Surrogate-model predictions for known or invented materials:

| compound | method | remark | work of separation [J/m²] |
|---|---|---|---|
| film of P4/nmm SnO(001) on Pm3̄m ThTe(110), coincidence cell 2 | ML-r2SCAN+rVV10 | this method failed a lab check | 0.9 |
| film of P3̄m1 ZrTe₂(0001) on P3̄m1 Ge₂Sb₂Te₅(0001) | ML-r2SCAN+rVV10 | this method failed a lab check | 0.3 |
| film of R3̄m PdCoO₂(011̄2) on Fm3̄m PaAs(100) | ML-r2SCAN+rVV10 | this method failed a lab check | 2.5 |
| film of Pm3̄m HfIr₃(110) on Fm3̄m PbS(111) | ML-r2SCAN+rVV10 | this method failed a lab check | 2.4 |
| film of Fddd TiSi₂(010) on Fm3̄m NaF(100) | ML-r2SCAN+rVV10 | this method failed a lab check | 0.4 |
| film of Fm3̄m NaCl(100) on I4̄ Cu₂ZnSnSe₄(001) | ML-r2SCAN+rVV10 | this method failed a lab check | 0.4 |
| P6/mmm TaB2(10-12) on P21/m TaS3(10-2) | ML-r2SCAN+rVV10 | this method failed a lab check | 2.0 |
| film of R3̄m MoB₂(101̄4) on R3̄m NaLuS₂(101̄4) | ML-r2SCAN+rVV10 | this method failed a lab check | 1.1 |
| film of P6₃/mmc Ti(0001) on Pnma MoO₃(100) | ML-r2SCAN+rVV10 | this method failed a lab check | 5.4 |
| film of Fm3̄m La(110) on P3₂21 SiO₂(101̄0) | ML-r2SCAN+rVV10 | this method failed a lab check | 3.2 |
| film of Pnnm FeSe₂(101) on P4₁32 Mo₃Al₂C(100) | ML-r2SCAN+rVV10 | this method failed a lab check | 2.5 |
| film of Pa3̄ PdAs₂(110) on P3̄m1 TiSe₂(0001) | ML-r2SCAN+rVV10 | this method failed a lab check | 0.5 |